Within ML-DFT-r2SCAN, a largely disordered LuW/a-Al2O3 gate stack (remark: a learned potential made the glass) is found to have an unrelaxed W_sep of 4.36 J/m2.
Within ML-DFT-r2SCAN, a largely disordered MoTl/a-HfO2 gate stack, with 2 O/nm² at the interface (remark: a learned potential made the glass) is found to have an unrelaxed W_sep of 1.67 J/m2.
Within ML-DFT-r2SCAN, a crystalline Mo3Rh/a-Al2O3 gate stack, with 2 O/nm² at the interface (remark: a learned potential made the glass) is found to have an unrelaxed W_sep of 2.17 J/m2.
Within ML-DFT-r2SCAN, crystalline HfWN2 on amorphous SiO2 (remark: a learned potential made the glass) is found to have an unrelaxed W_sep of 0.70 J/m2.